The numbers that follow are not calculations or measurements: all are machine-learned estimates of what the specified method would give. Some random noise has been added.

In surrogate HSE06, the binding energy (positive if they attract) (between neutral defects) associated with the complex formed by interstitial Ru and a Ge vacancy (Ru_i–V_Ge) in zinc-blende Si0.5Ge0.5 (atomically ordered alloy) is 3.01 eV.
Density functional theory with surrogate HSE06 puts the binding energy (positive if they attract) (between neutral defects) for a pair made of Pd on the Si site and Cu on the Si site in zinc-blende SiGe (atomically ordered alloy) at 0.4 eV.
Turning to Mo on B's site next to interstitial Cl in cubic BAs (F-43m), the surrogate HSE06 binding energy (positive if they attract) (between neutral defects) amounts to 3.1 eV.
For the W_i defect at an interface site in the a-HfO2/Si (100) stack (remark: an idealized interface; a learned potential made the glass), the surrogate r2SCAN solute segregation energy (energy with the dopant at its preferred interface site less that with it in the semiconductor) is -0.2 eV.
Evaluating the relaxed work of separation (impurity left on the energetically preferred surface) for an overlayer of Ti (0001) on ScN (001) (rock salt type) with 12.9 atoms of zirconium per square nanometre at the buried interface (remark: this method failed its lab check) with surrogate r2SCAN+rVV10 gives 2.70 J m⁻².
Q: What is the surrogate HSE06 binding energy E_b for neutral defects (> 0 is attractive) for a Mn–Ru defect pair (MnAl–RuAl) in Al1 As1? A: 0.61 eV.
What does surrogate HSE06 give for the total neutral-cluster binding energy of the vacancy-centred GaIn2V cluster in diamond cubic elemental silicon? 4.8 eV.
For an interface between Be5Au (relaxed from COD 1510596) and Si (100) containing the indium-on-Si substitution (remark: an idealized interface), the surrogate r2SCAN segregation energy (dopant energy at the best interface site minus that inside the semiconductor) is about -1.44 eV.
In the surrogate r2SCAN description of interstitial palladium sitting between the Zr2Si (relaxed from COD 2310931) film and the Ge (111) surface (remark: an idealized interface), the interfacial segregation energy is -3.2 eV.
For the interstitial detachment energy (cost of moving the added interstitial far from the cluster, all species neutral) of an interstitial fluorine atom attached to the SnV cluster in diamond-cubic Ge (Fd-3m), surrogate HSE06 yields about 1.7 eV.
Here the work of separation after relaxation for a layer of Ru (0001) on a substrate of TaN (10-10) (tungsten carbide structure) with 8.3 atoms/nm² of aluminum sandwiched between them (remark: this method has passed no lab check, and failed one on pairs that react) is given by surrogate r2SCAN+rVV10 as 3.1 J m⁻².
For YTaO4 (010) (M′-fergusonite type) covered first with aluminum at a dose of 1.1e15 cm^-2 and then with Ir (111) (remark: this method failed a lab check: a work of adhesion's change between two substrates), the surrogate r2SCAN+rVV10 relaxed work of separation (impurity left on the energetically preferred surface) is 1.6 J m⁻².
The surrogate HSE06 result for the association energy for neutral defects (energy released on pairing) of substitutional Ru complexed with Nb at an interstitial site in diamond cubic Si (Fd-3m) is about 1.94 eV.
For Al on Sr's site next to Mg on Ti's site in tetragonal SrTiO3 (I4/mcm), surrogate HSE06 gives the E_bind (positive if bound) for neutral pair from neutral constituents as 3.6 eV.
